Values estimated by a neural network for materials that may not exist (not calculations)

When the point defect O_P in cubic In7AlP8 (F-43m, no. 216) is calculated with ML-HSE06 (remark: further charges may be stable), the transition level above valence band (0/-1) is 1.50 eV.